Learned estimates of DFT results for known or invented materials:

| Formula | Space group | Functional | Lattice vibrational free energy at 50 K [meV atom⁻¹] |
|---|---|---|---|
| SrCu3P2 | C2/m | ML-r2SCAN+rVV10 | 32.6 |
| ScCrO4Cl | P21/c | ML-r2SCAN meta-GGA | 69.0 |
| Sr3Ge4P6 | I4/mmm | ML-r2SCAN meta-GGA | 34.4 |
| BeIn4Hg2Te3S3 | P-1 | ML-r2SCAN+rVV10 | 26.2 |